Estimates, from a fitted model

Columns: ML-estimated workfunction [electronvolts]; ML-estimated polycrystalline bulk modulus [GPa]
SiTi3C4, 4.19 195
Pnma SnH8N2Cl5, 5.11 12.8
SiMn2Te2S2, 4.90 36.2
Zn3SiTe5, 5.24 38.1
EuGe6 (europium germanide), 4.13 64
PrSi0.3522B5.5178 (No. 221), 3.20 175
Bi1.8Sb0.2Te1.85Se1.15 (No. 166), 5.09 41.3
CoOsSi, 4.93 262